ML-r2SCAN predicts that PtNiCuS₄ (#74) has an elastic constant (C13) of 84 GPa. ML-r2SCAN predicts that Ga₃CoSc₄ (#123) has an elastic constant (C13) of 75 GPa. ML-r2SCAN predicts that ZnCaO₂ (#166) has an elastic constant (C13) of 71 GPa. ML-r2SCAN predicts that Ni₂BaLa (#63) has an elastic constant (C13) of 19 GPa. ML-r2SCAN predicts that Ba2ScCu2InO7 (P4/mmm) has an elastic constant (C13) of 59 GPa. ML-r2SCAN predicts that Os₄Sn₂Ag₄CuZnCa₈ (#156) has an elastic constant (C13) of 38 GPa. ML-r2SCAN predicts that Au2Ag (I4/mmm) has an elastic constant (C13) of 126 GPa. ML-r²SCAN+U+rVV10 gives BiSnV₂Ca₃O₁₅ (#1) an elastic constant (C13) of 47 GPa. ML-r2SCAN gives Sn₃Ca₂Ba (#63) an elastic constant (C13) of 21 GPa. ML-r2SCAN gives Co₈Hf₃Sc (#160) an elastic constant (C13) of 108 GPa. ML-r2SCAN gives SrGe6As4 (P-6m2) an elastic constant (C13) of 30 GPa. ML-r²SCAN+U gives Sn₂Cr₃Mn₃O₁₆ (#8) an elastic constant (C13) of 85 GPa.